Calculated results with some random noise added

crystal	space group	system	method	remark	result
MgO	Fm-3m	substitutional B on the Mg sublattice beside a B atom occupying a Mg site	approximate HSE06	-	binding energy of the pair in charge state +2 0.53 eV
monoclinic HfO2	-	Al substituting for Hf next to an In_Hf substitution	approximate HSE06	the host may rearrange around Al_Hf–In_Hf(+1); a lower state of Al_Hf–In_Hf(+1) may be missing; the host may rearrange around Al_Hf(+1)	binding energy associated with Al_Hf(+1) + In_Hf(0) → Al_Hf–In_Hf(+1) 1.73 eV
4H-SiC	-	F atom at an interstitial site beside a Ti_Si substitution	approximate HSE06	-	binding energy for E_F pinned at mid-gap 0.75 eV
Si2N2O	Cmc21	O_N substitution	approximate HSE06	-	(+1/-1) level measured from the valence band maximum 4.98 eV
β-Ga2O3	-	N on O's site next to a vacancy of Ga	approximate HSE06	N_O–v_Ga can rearrange into a lower defect; v_Ga can rearrange into a lower defect	pair binding energy at total charge -3 0 eV
zircon, ZrSiO4	-	nearest-neighbour pair of a single N atom replacing O and Al on the Si sublattice	approximate HSE06	Al_Si–N_O(+4) has rearranged away from the named sites	location of ε(+4/+3) above the valence band edge 1.57 eV
rutile GeO2	-	vacancy on the Ge site	approximate HSE06	v_Ge(0) can rearrange into a lower defect; the host may rearrange around v_Ge(0); the host may rearrange around v_Ge(-1); v_Ge can rearrange into a lower defect	transition level for 0/-1 relative to the VBM 1.49 eV
rhombohedral perovskite LaAlO3	-	Sr atom occupying a La site	approximate HSE06	-	+1/0 level, VBM-referenced -0.15 eV
rutile TiO2	P42/mnm	Ga_Ti-Ga_Ti complex	approximate HSE06	sensitive to the host's soft mode; Ga_Ti–Ga_Ti can rearrange into a lower defect	complex binding energy for total charge 0 0.5 eV
B4 ZnO	-	Ag on Zn's site next to Na on Zn's site	approximate HSE06	a level of Na_Zn may be missing	binding energy at E_F = the conduction band's bottom -0.66 eV
Hf0.5Zr0.5O2 in hafnia's polar orthorhombic form, with Hf and Zr in alternate (001) planes	-	Ga on Hf's site next to La on Zr's site	approximate HSE06	-	reaction energy gain for Ga_Hf(-1) + La_Zr(-1) → Ga_Hf–La_Zr(-2) 0.03 eV
baddeleyite (ZrO2)	-	Nb on Zr's site next to Y on Zr's site	approximate HSE06	-	ε(0/-1) above the valence band maximum 4.06 eV
alpha-quartz SiO2	P3221	C on Si's site next to interstitial O	approximate HSE06	the host may rearrange around C_Si–O_i(+2)	complex binding energy with E_F at the valence band's top 1.32 eV
α-Al2O3	-	+4 state of Sn(i)	approximate r2SCAN	1 of the search's elastic bands or relaxations gave no result, which could hide a lower path; In r2SCAN a form with the displaced host atom further from the guest, or the host further rearranged, lies up to 0.4 eV below the lowest compact form	kinetic barrier to long-range diffusion (in all three dimensions) 4.11 eV
zinc-blende GaAs	-	zinc in place of one gallium atom next to the gallium vacancy	approximate HSE06	Zn_Ga–v_Ga(0) can rearrange into a lower defect; the host may rearrange around Zn_Ga–v_Ga(0); Zn_Ga–v_Ga can rearrange into a lower defect; v_Ga can rearrange into a lower defect	neutral-state association energy 0.78 eV
Si	-	mobile interstitial Co [+1], diamond-cubic, unpaired electrons: 2	approximate r2SCAN	-	migration barrier (in all three dimensions) 0.47 eV